Machine-learning estimates, not calculations

ML-HSE06 predicts that S on N's site next to interstitial Cl in c-BN has a binding energy (positive if they attract) (between neutral defects) of 2.68 eV.
ML-predicted HSE06 gives substitutional Re on the Al site as a nearest neighbour of La at a site normally held by Al in α-Al2O3 (R-3c) (remark: shallow levels aren't counted) a -2/-3 charge-state transition energy above the VBM of 8.11 eV.
estimated HSE06 predicts that As on S's site next to N on S's site in zinc-blende ZnS (F-43m) has a binding energy (positive if they attract) (As_S(0) + N_S(-1) → As_S–N_S(-1)) of 0.27 eV.
estimated HSE06 predicts that Se occupying one O site adjacent to Cd at a site normally held by Si in zircon-type HfSiO4 has a binding energy (positive if they attract) (Cd_Si(+1) + Se_O(+2) → Cd_Si–Se_O(+3)) of 4.02 eV.
surrogate HSE06 gives a H_i interstitial next to a Mn interstitial in zincite (ZnO) (remark: shallow levels aren't counted) a +2/+1 thermodynamic level (from VBM) of 1.62 eV.
ML-predicted HSE06 predicts that Re on the Sn site paired with a Sn vacancy, q = -3 in SnO2 (rutile) has an energy barrier for diffusion (excluding formation) of 3.7 eV.
estimated HSE06 gives the I-on-N substitution immediately neighbouring Na on the Al sublattice in wurtzite AlN (P63mc) (remark: shallow levels aren't counted) a ε(+1/0) referenced to the valence band edge of 1.04 eV.
ML-predicted HSE06 gives Ga on O's site next to Y on Ti's site in antiferrodistortive SrTiO3 (remark: shallow levels aren't counted) a thermodynamic +2/0 level above the valence band of 2.34 eV.
estimated HSE06 gives substitutional P on the Hf site with the P-on-O substitution as its nearest neighbour in ferroelectric orthorhombic HfO2 (remark: shallow levels aren't counted) a location of ε(-2/-4) above the valence band edge of 5.39 eV.
ML-predicted HSE06 gives a complex of the C_As substitutional defect and W occupying one Ga site at nearest-neighbour separation in zinc-blende GaAs (F-43m) a binding energy associated with C_As(-1) + W_Ga(+2) → C_As–W_Ga(+1) of 0.67 eV.
ML-predicted HSE06 gives a complex of a Ba_Si substitution and a Na interstitial in alpha-quartz SiO2 (remark: shallow levels aren't counted) a transition level above valence band (0/-1) of 2.44 eV.
estimated HSE06 predicts that interstitial Co with charge +1 in SiC (P63mc) (4H) has a diffusion barrier of 2.27 eV.